Estimates for ideal, clean interfaces

| crystal | theory | remark | work of separation [J/m²] |
|---|---|---|---|
| Fm-3m LuS(100) on Cmce CoGe2(201) | ML-predicted r2SCAN+rVV10 | - | 2.03 |
| Pt2Ge3(201) (Pnma) grown on MgBr2(0001) (P-3m1) | ML-predicted r2SCAN+rVV10 | this method failed a lab check: work of separation | 0.25 |